Learned estimates of DFT results for possibly hypothetical materials (not first-principles results).

Formula, Symmetry, Theory, Remark, Result
Nb4N5 on GaN(000-1), -, ML-r2SCAN with HSE06 band edges, this method failed a lab check, Schottky barrier height for electrons 1.05 eV
Na9Mg3Zr15Sn4, P3m1, ML-r2SCAN, -, plasma frequency ωp 1.80 eV